Surrogate-model predictions

* face-centered cubic platinum(110) on a hexagonal Al5C3N(0001) substrate: surrogate r2SCAN+rVV10 (remark: this method failed a lab check: work of separation) W_sep 2.93 J m⁻²
* trigonal magnesium iodide (0001) on an antifluorite potassium telluride (111) substrate: surrogate r2SCAN+rVV10 W_sep 0.15 J m⁻²
* nickel(001) coating on aluminum phosphate (10−12) (berlinite type): surrogate r2SCAN+rVV10 (remark: this method failed a lab check: a work of adhesion's change between two substrates) W_sep 1.11 J m⁻²
* hexagonal iron monostannide (10-10) on a cubic BaNbO3(110) substrate: surrogate r2SCAN+rVV10 W_sep 0.97 J m⁻²
* tetragonal yttrium disilicide (101) on an orthorhombic chrome carbide (001) substrate: surrogate r2SCAN+rVV10 W_sep 3.4 J m⁻²
* hexagonal Ru7B3(10-10) on a rutile-type ruthenium dioxide (100) substrate: surrogate r2SCAN+rVV10 W_sep 3.2 J m⁻²
* A15 tungsten(110) on an orthorhombic hafnium monosilicide (001) substrate: surrogate r2SCAN+rVV10 W_sep 4.42 J m⁻²
* tetragonal zinc tin phosphide (110) on a cubic copper tantalum selenide (110) substrate: surrogate r2SCAN+rVV10 W_sep 0.84 J m⁻²
* P6/mmm TaB2(0001) on R-3m RbLaSe2(0001): surrogate r2SCAN+rVV10 (remark: this method failed a lab check: work of separation) W_sep 0.48 J m⁻²
* lithium(110) coating on Al-terminated lithium aluminate (101) (γ-LiAlO2 type): surrogate r2SCAN+rVV10 (remark: this method failed a lab check: a work of adhesion's change between two substrates) W_sep 1.98 J m⁻²
* tetragonal dicobalt boride (101) on a tetragonal Zr5Te4(100) substrate: surrogate r2SCAN+rVV10 W_sep 2.36 J m⁻²
* tetragonal yttrium tetraboride (001) on a tetragonal zirconium dihydride (112) substrate: surrogate r2SCAN+rVV10 W_sep 3.66 J m⁻²